Surrogate-model predictions

- LaPt₂ (110) on a ZrB₂ (101̄1) substrate: ML-predicted r²SCAN+rVV10 work of interfacial separation 3.1 J/m2
- Pm-3m ZrRu(111) on P63/mmc Mg(10-10): ML-predicted r²SCAN+rVV10 work of interfacial separation 3.2 J/m2
- ThGe (100) on a MgBe₂N₂ (0001) substrate: ML-predicted r²SCAN+rVV10 (remark: this method failed a lab check: work of separation) work of interfacial separation 0.7 J/m2
- P4/mmm CoPt(101) on Pm-3m LaSn3(111): ML-predicted r²SCAN+rVV10 work of interfacial separation 2.7 J/m2